# Output of a DFT surrogate for materials that may not exist (not first-principles results)

At the ML-r²SCAN level, Ag3In2Sc3Hf3S14 [P-1] (at 300 K) shows an isotopically pure lattice thermal conductivity of 0.83 W/(m K). According to ML-r²SCAN, an AuTc3 gate electrode on amorphous ZrO2 (remark: a learned potential made the glass; this method failed a lab check) has an effective work function of 4.38 eV. According to an ML model of a dielectric-dependent hybrid with spin–orbit coupling, a β-AlGa0.75In0.25O3/β-In0.5Al1.5O3 heterostructure grown on β-In0.25Ga1.75O3(−201) (remark: this method failed a lab check) has an electron barrier from the first layer into the second of 0.42 eV. According to ML-r²SCAN, Cr3Si on GaAs(001) has an interface energy of 2.12 J/m². At the ML-HSE06 with spin–orbit coupling level, GaAs0.1875Sb0.8125/GaAs on GaAs(110) (remark: this method failed a lab check) shows a hole barrier from the first layer into the second of 1.02 eV. According to ML-r²SCAN+rVV10, C–Se glass (24 at.% C and 76 at.% Se, ρ = 2.376 g/cm³) (remark: a learned potential made the glass) has a Young's modulus of 24.4 GPa. At the ML-r²SCAN level, AgSbTe2SO4F12(101) surface [Pmm2] shows an ionization energy of 7.86 eV. At the ML-r²SCAN level, MoNd2Te3O12 [Pnma] shows a hole mass of 3.9 m_e. According to ML-r²SCAN, Mg0.48La0.33Ca0.19Ox glass (remark: a learned potential made the glass) has a static dielectric constant of 17.2. According to ML-r²SCAN with HSE06's shift, Ge–Si–Se glass (26 at.% Ge, 28 at.% Si and 46 at.% Se) (remark: a learned potential made the glass; this method failed a lab check) has an estimated Tauc gap of 1.27 eV. At the ML-r²SCAN level, Li6TeO6 [R-3] (at 300 K) shows an isotopically pure lattice thermal conductivity of 4.0 W/(m K). According to ML-r²SCAN with HSE06 band edges, an interstitial H atom in SnScCuS3 [Cmc21] (in the growth that favours it most) (remark: further charges may be stable) has a formation energy with Fermi level in mid gap of 1.62 eV. At the ML model of the study of a defect (r²SCAN+rVV10, against HSE06's band edges) level, Bi incorporated on the Se sublattice in In4Mg3Se9 [C2] (remark: further charges may be stable) shows a defect's formation energy in mid-gap, under the growth that favours it of 1.66 eV. At the ML-r²SCAN+rVV10 level, Zr0.67Ti0.21B0.08Si0.04Ox glass (remark: a learned potential made the glass) shows a formation energy of -3.48 eV/atom. According to ML-r²SCAN, SnNi2Y [Pmma] has a plasma frequency of 3.88 eV. At the ML-r²SCAN+rVV10 with HSE06 band edges level, Ti2AlN(0001) [P63/mmc] deposited on TeO2(100) [P41212] (remark: this method failed a lab check) shows an electron barrier of 1.81 eV. At the ML-HSE06 level, NaBa6Ta(GaO3)6 [R-3] shows an estimated band gap of 5.16 eV. At the ML-r²SCAN level, BiNaK2O3 [P21/m] shows a mean lattice thermal conductivity with one isotope of each element at 300 K by the Boltzmann equation in r2SCAN of 1.51 W/(m K). According to ML-r²SCAN, Sr2Zn4Si3N8 [Cmm2] (remark: without LO-TO splitting) has a top optical phonon of 942 cm-1. At the ML-r²SCAN+rVV10 level, a stack of two PbAs2O4 monolayers (remark: this method failed a lab check) shows a work of separation of 0.338 J/m². According to ML-r²SCAN, Au2Ir6ScNaB2(0001) surface [P6/mmm] has a work function of 3.89 eV. At the ML-r²SCAN+rVV10 level, MoSSe monolayer (S side down) contacted by Mo(110) shows a unrelaxed work of separation of 1.95 J/m². According to ML-r²SCAN, SnCuS2(001) surface [Pnma] has a work function of 5.03 eV. According to ML-r²SCAN and HSE06, FeBa2F8 [Cm] has a static permittivity of 10.0. According to ML-r²SCAN with HSE06's shift, Ge–Se–S glass (32 at.% Ge, 52 at.% Se and 16 at.% S) (remark: a learned potential made the glass; this method failed a lab check) has an estimated Tauc gap of 1.69 eV. According to ML-r²SCAN+rVV10, Pm-3m AuZn(110) on P42/nmc HfO2(001) (remark: this method failed a lab check) has a work of separation of 0.81 J/m². At the ML-r²SCAN level, K-doped W at 550 K shows a free energy of segregation to grain boundaries of -2.73 eV. At the ML model of a dielectric-dependent hybrid with spin–orbit coupling level, Sr0.5Ca0.5Hf0.25Sn0.75O3/K0.5Na0.5Ta0.25Nb0.75O3 on LaScO3(001) (remark: this method failed a lab check) shows an electron barrier from the first layer into the second of -1.56 eV. At the ML-r²SCAN level, AuYBa2O6 [P4/mbm] shows a mean electron mass of 1.09 m_e. At the ML-r²SCAN level, Cu2SO4 [C2/c] (at 300 K) shows an isotopically pure lattice thermal conductivity of 1.07 W/(m K). At the ML-r²SCAN level, Pt9Mn7 [I4/mmm] shows a bulk modulus of 188 GPa. At the ML-r²SCAN with HSE06's shift level, Ge–Si–Sb–S glass (25 at.% Ge, 14 at.% Si, 37 at.% Sb and 24 at.% S) (remark: a learned potential made the glass; this method failed a lab check) shows an estimated Tauc gap of 0.43 eV.